Q: What does ML-r2SCAN+rVV10 give for CsLaZnTe3 [P-1] (temperature: 300)?
A: The directionally averaged lattice thermal conductivity κl at 300 K for a monoisotopic composition (Peierls–Boltzmann equation, r2SCAN) is 0.6 W/(m·K).